Crystal & Space group & System & Functional & Remark & E(0/-1) - E_VBM [eV] \\
\hline
RbLi₂YSi₆O₁₅ & Imma & Rb monovacancy (V_Rb) & ML-r²SCAN with HSE06 band edges & further charges may be stable & 1.70 \\
CsAu(N₃)₄ & C2/c & C replacing N (C_N) & ML-HSE06 & further charges may be stable & 1.75 \\
Li₂HgPuCl₈ & P2/m & O replacing Cl (O_Cl) & ML-HSE06 & further charges may be stable & 1.40 \\
Cd2Ge2SbP3 & C2 & Sb vacancy & ML-r²SCAN with HSE06 band edges & further charges may be stable & 0.32 \\
foordite SnNb₂O₆ & - & Al replacing Sn (Al_Sn) & ML-HSE06 & further charges may be stable & 2.38 \\
Sr₂CuH₅ & Ama2 & Cu antisite on the Sr site (Cu_Sr) & ML-HSE06 & further charges may be stable & 1.05 \\
Ca₄BaSi₂N₆ & Fddd & C replacing N (C_N) & ML-r²SCAN with HSE06 band edges & further charges may be stable & 1.30 \\
Zn₂HgSiTe₃Se & Cm & N replacing Te (N_Te) & ML-r²SCAN+rVV10 with HSE06 band edges & further charges may be stable & 0.00 \\
Mg₂SnGeP₄ & I4̄ & Mg antisite on the Sn site (Mg_Sn) & ML-r²SCAN with HSE06 band edges & further charges may be stable & 0.30 \\
Sr₂MgBi₂ & Cmc2₁ & interstitial Bi (Biᵢ) & ML-r²SCAN+rVV10 with HSE06 band edges & further charges may be stable & 0.57 \\
CdP2 & P43212 & Si on P's site & ML-r²SCAN with HSE06 band edges & further charges may be stable & 0.75 \\
Li₂GeO₃ & Cmc2₁ & Al replacing Ge (Al_Ge) & ML-HSE06 & further charges may be stable & 1.60 \\
La₂MoO₆ & I4₁/acd & H interstitial (Hᵢ) & ML-DD-RSH-CAM & further charges may be stable & 4.64 \\
ZnO2 & Pa-3 & C on O's site & ML-HSE06 & further charges may be stable & 2.78 \\
CaScGa₉Se₂₂S₂ & Cm & Ga monovacancy (V_Ga) & ML-HSE06 & further charges may be stable & 0.67 \\
ordered Ge₀.₇₅Si₀.₂₅O₂ & P3₂21 & Li replacing Ge (Li_Ge) & ML-HSE06 & further charges may be stable & 2.51 \\